Estimated by a model fitted to DFT

R-3m Bi4Se3(0001) on Pm-3m PrHg(110) by estimated r²SCAN+rVV10 -> W_sep 1.63 J/m^2
hexagonal LiO(10-12)/orthorhombic RuSb2(110) stack by estimated r²SCAN+rVV10 -> W_sep 1.04 J/m^2
Os(0001) coating on ε-TaN-structured TaN(11−20) by estimated r²SCAN+rVV10 (remark: this method has passed no lab check, and failed one on pairs that react) -> W_sep 2.83 J/m^2
rutile-type CoF2(100)/orthorhombic Ag2GeS3(100) stack by estimated r²SCAN+rVV10 -> W_sep 0.29 J/m^2
I-42m Cu2CdSiTe4(001) on Pm-3m BaSnO3(110) by estimated r²SCAN+rVV10 -> W_sep 0.78 J/m^2
P-3m1 Ge2As2Te5(0001) on R-3m RbSmSe2(0001) by estimated r²SCAN+rVV10 -> W_sep 0.34 J/m^2
Ca(111) on BN(110) (zinc blende structure) by estimated r²SCAN+rVV10 (remark: this method failed its lab check) -> W_sep 1.49 J/m^2
P6422 TaSi2(10-11) on Fm-3m Ni(110) by estimated r²SCAN+rVV10 -> W_sep 4.73 J/m^2
full-Heusler Co2FeAl(111)/CsCl-type HoRh(110) stack by estimated r²SCAN+rVV10 -> W_sep 3.65 J/m^2
monoclinic ScNbO4(110)/rhombohedral InF3(10-14) stack by estimated r²SCAN+rVV10 -> W_sep 2.26 J/m^2
R-3m Bi2Te3(0001) on R-3m Sb2Te2Se(0001) by estimated r²SCAN+rVV10 -> W_sep 0.31 J/m^2
3C-Ag(111)/tetragonal Ta5Si3(110) stack by estimated r²SCAN+rVV10 -> W_sep 2.81 J/m^2
L12 TmIn3(100)/hexagonal HfB2(10-11) stack by estimated r²SCAN+rVV10 -> W_sep 2.6 J/m^2
double perovskite Ca3WO6(001)/tetragonal CuGaSe2(110) stack by estimated r²SCAN+rVV10 -> W_sep 0.96 J/m^2
orthorhombic Mo2C(101)/monoclinic Pt6Si5(001) stack by estimated r²SCAN+rVV10 -> W_sep 3.97 J/m^2
B2 LiTl(110)/orthorhombic Rb2P3(001) stack by estimated r²SCAN+rVV10 (remark: this method failed a lab check: work of separation) -> W_sep 0.28 J/m^2
cubic TaC(100)/hexagonal Li3As(0001) stack by estimated r²SCAN+rVV10 (remark: this method failed a lab check: work of separation) -> W_sep 0.88 J/m^2
cubic MgAg(100)/body-centered cubic Mo(110) stack by estimated r²SCAN+rVV10 -> W_sep 2.75 J/m^2
Im-3m V(111) on Pm-3m YZn(100) by estimated r²SCAN+rVV10 -> W_sep 3.69 J/m^2
tetragonal Bi2O2Se(112)/calcium ferrite-type SrIn2O4(100) stack by estimated r²SCAN+rVV10 -> W_sep 1.6 J/m^2
orthorhombic PdGe(011)/orthorhombic Ru4Si3(001) stack by estimated r²SCAN+rVV10 -> W_sep 2.53 J/m^2
γ-Ni(110)/cubic AlAs(110) stack by estimated r²SCAN+rVV10 (remark: this method failed a lab check: work of separation) -> W_sep 2.61 J/m^2
MgCu2-type HfMo2(100)/D03 LaMg3(100) stack by estimated r²SCAN+rVV10 -> W_sep 3.44 J/m^2
cubic CsF(100)/cubic AgSbF6(100) stack by estimated r²SCAN+rVV10 -> W_sep 0.65 J/m^2
L12 NbRh3(111)/tetragonal ZrAl3(001) stack by estimated r²SCAN+rVV10 -> W_sep 4.64 J/m^2
I4/mcm Fe2B(001) on Fm-3m ZrN(100) by estimated r²SCAN+rVV10 -> W_sep 2.64 J/m^2
hexagonal PtSn(10-10)/hexagonal MoS2(0001) stack by estimated r²SCAN+rVV10 (remark: this method failed a lab check: work of separation) -> W_sep 0.49 J/m^2
rhombohedral Bi3Se4(0001)/wurtzite-stannite Cu2CdSiS4(010) stack by estimated r²SCAN+rVV10 (remark: this method failed a lab check: work of separation) -> W_sep 0.27 J/m^2
P-3m1 Ti2O(01-11) on P63/mmc Zr2InN(0001) by estimated r²SCAN+rVV10 -> W_sep 3.35 J/m^2
Ni(111) coating on NbSi2(0001) by estimated r²SCAN+rVV10 (remark: this method has passed no lab check, and failed one on pairs that react) -> W_sep 4.53 J/m^2
R-3m Sb(0001) on Pnma NiGe(001) by estimated r²SCAN+rVV10 -> W_sep 1 J/m^2
hexagonal Ti2AlC(0001)/hexagonal NbSe2(0001) stack by estimated r²SCAN+rVV10 -> W_sep 3.28 J/m^2